Predictions of a model fitted to DFT for materials that may not exist (not calculations).

Calculations on Fm-3m Pb(100) on R-3m CuCrO2(1-102), fit 2 with ML-r2SCAN+rVV10 (remark: this method failed a lab check) yield a work per unit area to separate the interface into two free surfaces of 0.73 J m⁻². Calculations on P42/mnm SnO2(110) on C2/m In2Ge2O7(010) with ML-r2SCAN+rVV10 (remark: this method failed a lab check) yield a work per unit area to separate the interface into two free surfaces of 1.14 J m⁻². Calculations on the hexagonal AlN (10-10)/orthorhombic CaSO$_{4}$ (001) interface with ML-r2SCAN+rVV10 (remark: this method failed a lab check) yield a work per unit area to separate the interface into two free surfaces of 0.84 J m⁻². With ML-r2SCAN+rVV10, we obtain for the body-centered cubic Li (100)/orthorhombic GeAsSe (001) interface (remark: this method failed a lab check) a work per unit area to separate the interface into two free surfaces of 1.69 J m⁻². Calculations on the monoclinic Ba$_{3}$P$_{14}$ (010)/rhombohedral Al$_{2}$O$_{3}$ (0001) interface with ML-r2SCAN+rVV10 (remark: this method failed a lab check) yield a work per unit area to separate the interface into two free surfaces of 0.75 J m⁻². Calculations on the monoclinic SrNb$_{2}$O$_{6}$ (101)/tetragonal HgCdTe$_{2}$ (100) [zincblende (110)] interface, fit 3 with ML-r2SCAN+rVV10 (remark: this method failed a lab check) yield a work per unit area to separate the interface into two free surfaces of 0.35 J m⁻². With ML-r2SCAN+rVV10, we obtain for Pnma Ni2Si(001) on Imma Zn2SnO4(001) [spinel (100)] (remark: this method failed a lab check) a work per unit area to separate the interface into two free surfaces of 2.21 J m⁻². Calculations on I4/mmm NbPd3(001) on R-3m Ba3P2O8(0001) with ML-r2SCAN+rVV10 (remark: this method failed a lab check) yield a work per unit area to separate the interface into two free surfaces of 0.75 J m⁻². Calculations on the cubic LaRh$_{2}$ (111)/corundum-type Mg$_{4}$Nb$_{2}$O$_{9}$ (0001) interface with ML-r2SCAN+rVV10 (remark: this method failed a lab check) yield a work per unit area to separate the interface into two free surfaces of 2.24 J m⁻². Calculations on the TiSi$_{2}$ (010) [Cmcm]/cubic ScPdSb (100) interface with ML-r2SCAN+rVV10 (remark: this method failed a lab check) yield a work per unit area to separate the interface into two free surfaces of 2.09 J m⁻². Calculations on the tetragonal BaTe$_{3}$ (100)/cubic spinel ZnAl$_{2}$S$_{4}$ (111) interface with ML-r2SCAN+rVV10 (remark: this method failed a lab check) yield a work per unit area to separate the interface into two free surfaces of 0.78 J m⁻². With ML-r2SCAN+rVV10, we obtain for P63/mmc TaS2(0001) on R-3m BaGeF6(10-10) (remark: this method failed a lab check) a work per unit area to separate the interface into two free surfaces of 0.22 J m⁻².